Estimates, from a fitted model

ML-estimated Debye temperature [kelvins]
YOBiSe2 = 205
VIr$_{2}$O = 316
Eu$_{13}$Ge$_{14}$ = 235
HfMgNb = 264
LiLu(WS$_{4}$)$_{2}$ = 221
terbium ruthenium silicide TbRu4Si12 = 546
Na$_{6}$CaSb$_{4}$O$_{14}$ = 444
PdBr (F$\bar{4}$3m, cubic) = 158
GdC$_{10}$N$_{4}$Cl$_{4}$S$_{2}$ (C2/c, monoclinic) = 202
Co$_{0.92}$Ni$_{0.08}$ = 447
KHfCuSe$_{3}$ = 195
Li$_{2}$CaTi$_{9}$Si$_{4}$C$_{6}$ = 666
LaFe2B2 = 444
LiBa$_{2}$Ge$_{2}$In = 220
Mn$_{2}$Sb$_{0.98}$Bi$_{0.02}$ (P4/nmm, tetragonal) = 218
CuIr$_{2}$Te$_{3.91}$S$_{0.09}$ = 160
PrBi$_{1.97}$As$_{0.01}$Ni$_{0.79}$ = 189
ZnSiSb$_{2}$ = 280
InSb$_{2}$ = 181
Cl$_{6}$Eu$_{5}$Sn$_{9}$ = 184
Pd0.76Au0.24Se2 (P-3m1) = 203
cerium chromium silicide CeCrSi3 = 370
Pb0.75Bi1.25Pd = 147
TaReB = 433